# Machine-learning estimates for known or invented materials

formula, space group, system, method, remark, IP [eV]
Ba7CuRu16O48, Cm, (100) surface, ML-r²SCAN+U, -, 4.55
Cu3Hg3S3IBr2, P21, (001) surface, ML-r2SCAN meta-GGA, -, 5.47
LiHf2B6P3N6, I-4, (001) surface, ML-r²SCAN+rVV10, -, 4.47
Al2SnTe4, "I4, #79", (101) surface plane, ML-r2SCAN meta-GGA, -, 5.37
K4Hf5O12, "P-3m1, #164", (10-11) surface plane, ML-r2SCAN meta-GGA, -, 4.91
CaTeO3, "Pnma, #62", (001) surface plane, ML-r²SCAN+U, -, 5.90
Tl3GaO3, "P63/m, #176", (11-20) surface plane, ML-r2SCAN meta-GGA, -, 4.68
NdFeN2, "I-42d, #122", (110) surface plane, ML-r2SCAN meta-GGA, 4f levels left out, 3.18
CoTeO3, "C2, #5", (30-1) surface plane, ML-r²SCAN+rVV10, -, 5.18
CsSi2As2P, "P-3m1, #164", (11-20) surface plane, ML-r²SCAN+rVV10, -, 4.16
LuInO3, "Pnma, #62", (121) surface plane, ML-r2SCAN meta-GGA, -, 6.30
SnWO4, "P21/m, #11", (010) surface plane, ML-r²SCAN+rVV10, -, 5.80